Surrogate-model predictions

Pm-3m ZrRu(100) on Fd-3m ScNi2(100)
functional: ML-predicted r2SCAN+rVV10
work of separation: 4.03 J/m²

YSb (100) (Fm3̄m) grown on Co₂MnGe (110) (Fm3̄m)
functional: ML-predicted r2SCAN+rVV10
work of separation: 2.03 J/m²

Rh₂P (111) (Fm3̄m) grown on LuRh₂ (111) (Fd3̄m)
functional: ML-predicted r2SCAN+rVV10
work of separation: 3.45 J/m²

Fd-3m MgCu2(111) on Pnma MgB4(100)
functional: ML-predicted r2SCAN+rVV10
remark: this method failed a lab check: work of separation
work of separation: 2.09 J/m²

Pd₁₆S₇ (110) (I4̄3m) grown on CaBr₂ (010) (Pnnm)
functional: ML-predicted r2SCAN+rVV10
remark: this method failed a lab check: work of separation
work of separation: 0.71 J/m²

CuAu (110) (P4/mmm) grown on Sr₂Sn (001) (Pnma)
functional: ML-predicted r2SCAN+rVV10
remark: this method failed a lab check: work of separation
work of separation: 1.85 J/m²

Ti₂AlC (0001) (P6₃/mmc) grown on PbSe (100) (Fm3̄m)
functional: ML-predicted r2SCAN+rVV10
remark: this method failed a lab check: work of separation
work of separation: 3.13 J/m²

Mo₂GaC (0001) (P6₃/mmc) grown on RbSmSe₂ (0001) (R3̄m)
functional: ML-predicted r2SCAN+rVV10
remark: this method failed a lab check: work of separation
work of separation: 0.5 J/m²

Ta₂B (211) (I4/mcm) grown on RbH (110) (Fm3̄m)
functional: ML-predicted r2SCAN+rVV10
remark: this method failed a lab check: work of separation
work of separation: 1.03 J/m²

LaH₂ (110) (Fm3̄m) grown on Mg₃Sb₂ (0001) (P3̄m1)
functional: ML-predicted r2SCAN+rVV10
remark: this method failed a lab check: work of separation
work of separation: 1.29 J/m²

PtAl (110) (P2₁3) grown on SiO₂ (101̄1) (P3₂21)
functional: ML-predicted r2SCAN+rVV10
remark: this method failed a lab check: work of separation
work of separation: 2.32 J/m²

Pm-3m YMg(110) on F-43m GaP(110)
functional: ML-predicted r2SCAN+rVV10
remark: this method failed a lab check: work of separation
work of separation: 2.48 J/m²

TaN (112̄0) (P6̄m2) grown on Nb₃Si₂ (100) (P4/mbm)
functional: ML-predicted r2SCAN+rVV10
work of separation: 3.72 J/m²

ZrGe₂ (001) (Cmcm) grown on TaMoN (001) (P4/nmm)
functional: ML-predicted r2SCAN+rVV10
work of separation: 1.55 J/m²

Ti (101̄0) (P6₃/mmc) grown on PbBr₂ (001) (Pnma)
functional: ML-predicted r2SCAN+rVV10
remark: this method failed a lab check: work of separation
work of separation: 1.87 J/m²

V (110) in contact with Ti-terminated Ti₃SiC₂ (0001) (312 MAX structure)
functional: ML-predicted r2SCAN+rVV10
remark: this method has passed no lab check, and failed one on pairs that react
work of separation: 4.43 J/m²

P63/mmc Hf(10-10) on P63/mmc Lu(0001)
functional: ML-predicted r2SCAN+rVV10
work of separation: 3.33 J/m²

ScNi₂ (100) (Fd3̄m) grown on YB₂ (101̄1) (P6/mmm)
functional: ML-predicted r2SCAN+rVV10
work of separation: 3.43 J/m²

ZrC (100) (Fm3̄m) grown on CdS (110) (F4̄3m)
functional: ML-predicted r2SCAN+rVV10
remark: this method failed a lab check: work of separation
work of separation: 0.75 J/m²

CoPt (100) (P4/mmm) grown on RbI (110) (Fm3̄m)
functional: ML-predicted r2SCAN+rVV10
remark: this method failed a lab check: work of separation
work of separation: 0.68 J/m²

AgMg (110) in contact with PbO (001) (litharge structure)
functional: ML-predicted r2SCAN+rVV10
remark: this method failed a lab check: a work of adhesion's change between two substrates
work of separation: 0.46 J/m²

VB₂ (101̄1) (P6/mmm) grown on ZnSb (010) (Pbca)
functional: ML-predicted r2SCAN+rVV10
remark: this method failed a lab check: work of separation
work of separation: 1.52 J/m²

Fm-3m NbC(100) on P63mc BeO(11-20)
functional: ML-predicted r2SCAN+rVV10
remark: this method failed a lab check: work of separation
work of separation: 2.05 J/m²

P63/mmc CuS(0001) on P-3m1 ThCu2P2(10-11)
functional: ML-predicted r2SCAN+rVV10
remark: this method failed a lab check: work of separation
work of separation: 1.38 J/m²

R-3m KTbS2(10-14) on P4/nmm BiOF(001)
functional: ML-predicted r2SCAN+rVV10
work of separation: 0.51 J/m²

Fd-3m PrPt2(111) on R-3 La4Ti3O12(01-12)
functional: ML-predicted r2SCAN+rVV10
remark: this method failed a lab check: work of separation
work of separation: 2.34 J/m²

Y₄C₅ (010) (Pbam) grown on V₂AlC (0001) (P6₃/mmc)
functional: ML-predicted r2SCAN+rVV10
work of separation: 4.58 J/m²

Pnma SrZnO2(001) on P-3m1 HfSe2(0001)
functional: ML-predicted r2SCAN+rVV10
work of separation: 0.49 J/m²

GdSb (100) (Fm3̄m) grown on BaSiO₃ (001) (P2₁2₁2₁)
functional: ML-predicted r2SCAN+rVV10
remark: this method failed a lab check: work of separation
work of separation: 1.02 J/m²

Pnma MoO3(100) on P-3m1 MgO2H2(0001)
functional: ML-predicted r2SCAN+rVV10
work of separation: 0.49 J/m²

Cr₃Si (100) (Pm3̄n) grown on V (100) (Im3̄m)
functional: ML-predicted r2SCAN+rVV10
work of separation: 4.75 J/m²

Ni (001) in contact with Ti-terminated Ti₂GaC (0001) (211 MAX structure)
functional: ML-predicted r2SCAN+rVV10
remark: this method has passed no lab check, and failed one on pairs that react
work of separation: 5.42 J/m²